| formula | space group | method | formation energy [eV/atom] |
|---|---|---|---|
| Sm₂Mn₂In₁₂Fe₆P₁₁ | P3m1, No. 156 | ML-r2SCAN | -0.4 |
| AlZnGe₈ | C222₁, No. 20 | ML-r2SCAN | 0.1 |